Estimated by a model fitted to DFT

wurtzite ZnO, interstitial Cu complexed with a B dopant on a Zn site | estimated DFT-HSE06 | pairing energy (positive if bound) for neutral defects 0 eV
α-quartz GeO₂, O vacancy complexed with a Ti dopant on a Ge site | surrogate DFT-HSE06 | pairing energy (positive if bound) for neutral defects -0.41 eV
sinoite (Si₂N₂O), interstitial Mn complexed with a F dopant on a N site | surrogate DFT-HSE06 | pairing energy (positive if bound) for F_N⁻² + Mnᵢ⁰ → (F_N–Mnᵢ)⁻² 1.49 eV
alpha-quartz SiO2 (P3221), Ba on Si's site next to Sb on Si's site | ML-DFT-HSE06 | pairing energy (positive if bound) for EF at midgap 2.13 eV
β-Si3N4 (P63/m), Cd on Si's site next to interstitial Mn | surrogate DFT-HSE06 | pairing energy (positive if bound) for Cd_Si⁻² + Mnᵢ⁺¹ → (Cd_Si–Mnᵢ)⁻¹ 1.96 eV
2H-AlN, interstitial Mn complexed with a Sn dopant on an Al site | ML-DFT-HSE06 | pairing energy (positive if bound) for Sn_Al⁺¹ + Mnᵢ⁺³ → (Sn_Al–Mnᵢ)⁺⁴ -1.71 eV
c-Si, interstitial Fe complexed with a substitutional P atom | ML-predicted DFT-HSE06 | pairing energy (positive if bound) for EF at midgap -0.18 eV
cuprite Cu₂O, antisite Cu on the O sublattice complexed with a Ca dopant on a Cu site | estimated DFT-HSE06 | pairing energy (positive if bound) for Ca_Cu⁺¹ + Cu_O⁺² → (Ca_Cu–Cu_O)⁺³ 0.41 eV
2H-WS₂ (P6₃/mmc), Si dopant on a W site complexed with a Na dopant on a W site | ML-predicted DFT-HSE06 | pairing energy (positive if bound) for EF at the VBM 1.25 eV
monoclinic HfO₂ (P2₁/c), W dopant on a Hf site complexed with antisite O on the Hf sublattice | ML-DFT-HSE06 | pairing energy (positive if bound) for neutral defects 1.42 eV
cubic In₂O₃, Ga dopant on an O site complexed with an As dopant on an In site | ML-DFT-HSE06 | pairing energy (positive if bound) for As_In⁰ + Ga_O⁻¹ → (As_In–Ga_O)⁻¹ 1.94 eV
cubic ZnSe, La dopant on a Zn site complexed with a Ge dopant on a Zn site | ML-DFT-HSE06 | pairing energy (positive if bound) for Ge_Zn⁺² + La_Zn⁺¹ → (Ge_Zn–La_Zn)⁺³ -0.52 eV
zircon-type ZrSiO₄, P dopant on a Zr site complexed with a Na dopant on a Zr site | ML-estimated DFT-HSE06 | pairing energy (positive if bound) for Na_Zr⁰ + P_Zr⁺¹ → (Na_Zr–P_Zr)⁺¹ 1.03 eV
β-SiC, S dopant on a Si site complexed with a B dopant on a Si site | surrogate DFT-HSE06 | pairing energy (positive if bound) for B_Si⁻¹ + S_Si⁺¹ → (B_Si–S_Si)⁰ 0.74 eV
zinc-blende SiGe, interstitial Li complexed with interstitial F, ordered alloy structure | ML-estimated DFT-HSE06 | pairing energy (positive if bound) for neutral defects 1.69 eV
β-Ga₂O₃ (C2/m), interstitial Co complexed with a Li dopant on a Ga site | ML-estimated DFT-HSE06 | pairing energy (positive if bound) for Li_Ga⁻¹ + Coᵢ⁺² → (Li_Ga–Coᵢ)⁺¹ 2.19 eV